Compound, Space group, Functional, Bulk elastic modulus [GPa]
Cu₂EuFe₃O₉Ra, "P3̄m1, trigonal", ML-r2SCAN+U, 140
IrYZr₂, "Cmcm, orthorhombic", ML-r²SCAN, 97
Cr4Sb2O9, C2/c, ML-r2SCAN+U, 128
Al₃CaZn, "I4mm, tetragonal", ML-r²SCAN, 66
Ba7Sr21La3ZnIr8, R3m, ML-r2SCAN+rVV10, 17
BrCa₄H₆I, "Fm3̄m, cubic", ML-r²SCAN, 40
CN₄Sc₅, "I4/m, tetragonal", ML-r²SCAN, 199
HIn₂Se₆Ta₃, "P6₃/mcm, hexagonal", ML-r²SCAN, 42
B₂Ni₁₃Sc₃, "P6/mmm, hexagonal", ML-r²SCAN, 185
AlGaTi₄, "P4/mmm, tetragonal", ML-r²SCAN, 117
NiAl4Sr, C2, ML-r²SCAN, 68
Bi₃GdO₆, "P4̄2m, tetragonal", ML-r2SCAN+rVV10, 64
HgTe₅Zn₄, "Cmc2₁, orthorhombic", ML-r2SCAN+rVV10, 50
AsCu₂NbO₇, "Cm, monoclinic", ML-r²SCAN, 94
FeGe₂NaNi₂O₁₂Pd₂, "P1̄, triclinic", ML-r2SCAN+U, 103
LaS₄Sc₂, "Cmcm, orthorhombic", ML-r²SCAN, 86